Surrogate-model predictions

surrogate r2SCAN+rVV10 gives the orthorhombic V₆Si₅(010)/hexagonal WC(10-10) interface a work of separation of 4.38 J/m2.
surrogate r2SCAN+rVV10 gives Cmcm TaB(010) on Fddd TiSi2(111) a work of separation of 4.24 J/m2.
surrogate r2SCAN+rVV10 predicts that R3m BaTiO3(11-20) on Pnnm InS(100) has a work of separation of 0.68 J/m2.
surrogate r2SCAN+rVV10 gives Au(001) deposited on YAlO₃(010) (orthorhombic perovskite type) (remark: this method failed a lab check: a work of adhesion's change between two substrates) a work of separation of 1.57 J/m2.
surrogate r2SCAN+rVV10 gives Pm-3m ScPd3(110) on Pnma LaCrO3(001) (remark: this method failed a lab check: work of separation) a work of separation of 2.25 J/m2.
surrogate r2SCAN+rVV10 predicts that Fm-3m VN(100) on Pm-3m LuMg(111) has a work of separation of 2.01 J/m2.
surrogate r2SCAN+rVV10 gives the rock-salt NbN(100)/β-DyH₂(111) interface a work of separation of 2.06 J/m2.
surrogate r2SCAN+rVV10 predicts that the cubic AlAs(110)/tetragonal Sr₂TiO₄(110) interface has a work of separation of 1.22 J/m2.
surrogate r2SCAN+rVV10 predicts that P63/mmc Zn(0001) on R-3m Sr2NBr(10-14) (remark: this method failed a lab check: work of separation) has a work of separation of 0.99 J/m2.
surrogate r2SCAN+rVV10 gives Ce(111) on Li2O(111) (antifluorite structure) (remark: this method failed a lab check: a work of adhesion's change between two substrates) a work of separation of 0.68 J/m2.
surrogate r2SCAN+rVV10 gives the hexagonal WC(11-20)/γ-Ni(110) interface a work of separation of 4.08 J/m2.
surrogate r2SCAN+rVV10 gives CuPd(110) on IrSi(011) (MnP structure) (remark: this method has passed no lab check, and failed one on pairs that react) a work of separation of 3.27 J/m2.
surrogate r2SCAN+rVV10 predicts that the marcasite-type NiSb₂(010)/full-Heusler Co₂FeAl(111) interface has a work of separation of 3.05 J/m2.
surrogate r2SCAN+rVV10 gives NiAl(110) deposited on YF₃(111) (β-YF3 type) (remark: this method failed a lab check: a work of adhesion's change between two substrates) a work of separation of 0.66 J/m2.
surrogate r2SCAN+rVV10 predicts that the monoclinic NbAs₂(001)/cubic SrHg(110) interface has a work of separation of 2.07 J/m2.
surrogate r2SCAN+rVV10 gives the body-centered cubic W(100)/hexagonal CdS(11-20) interface (remark: this method failed a lab check: work of separation) a work of separation of 2.52 J/m2.
surrogate r2SCAN+rVV10 gives the hexagonal Mg(10-10)/tetragonal MnIr(101) interface a work of separation of 2.69 J/m2.
surrogate r2SCAN+rVV10 predicts that the cubic ScNiBi(100)/cubic GeTe(110) interface has a work of separation of 1.44 J/m2.
surrogate r2SCAN+rVV10 predicts that Pt(111) deposited on Ti-terminated TiB₂(0001) (aluminium diboride type) (remark: this method has passed no lab check, and failed one on pairs that react) has a work of separation of 6.38 J/m2.
surrogate r2SCAN+rVV10 gives the orthorhombic Pd₃B(001)/full-Heusler Co₂FeAl(110) interface a work of separation of 3.99 J/m2.
surrogate r2SCAN+rVV10 predicts that the tetragonal TaRu(110)/NaCl-type GdSb(100) interface has a work of separation of 2.78 J/m2.
surrogate r2SCAN+rVV10 gives R-3 ZnSnF6(01-12) on Pbca HfO2(010) a work of separation of 1.83 J/m2.
surrogate r2SCAN+rVV10 predicts that the B1 LaBi(100)/cubic NaF(100) interface (remark: this method failed a lab check: work of separation) has a work of separation of 0.56 J/m2.
surrogate r2SCAN+rVV10 predicts that the tetragonal Ta₂Si(101)/cubic TiN(100) interface has a work of separation of 2.84 J/m2.
surrogate r2SCAN+rVV10 gives the body-centered cubic W(110)/cubic BaS(100) interface (remark: this method failed a lab check: work of separation) a work of separation of 1.19 J/m2.
surrogate r2SCAN+rVV10 predicts that the hexagonal Zr₅Si₃(0001)/tetragonal YB₄(100) interface has a work of separation of 3.89 J/m2.
surrogate r2SCAN+rVV10 predicts that the cubic TiIr₃(100)/hexagonal YB₂(10-10) interface has a work of separation of 6.08 J/m2.
surrogate r2SCAN+rVV10 gives R-3m Ba2NF(10-14) on P-1 In4Sn3O12(001) a work of separation of 1.58 J/m2.
surrogate r2SCAN+rVV10 gives R-3m Pt2Te3(0001) on I41/a ZrGeO4(001) (remark: this method failed a lab check: work of separation) a work of separation of 0.36 J/m2.
surrogate r2SCAN+rVV10 predicts that the cubic CoSi(100)/orthorhombic Ba₂In₂O₅(100) interface (remark: this method failed a lab check: work of separation) has a work of separation of 2.38 J/m2.
surrogate r2SCAN+rVV10 gives Li(110) deposited on TiO₂(110) (brookite structure) (remark: this method failed a lab check: a work of adhesion's change between two substrates) a work of separation of 2.56 J/m2.
surrogate r2SCAN+rVV10 predicts that the trigonal Ag₂BaS₂(10-11)/hexagonal Na₃P(0001) interface has a work of separation of 0.78 J/m2.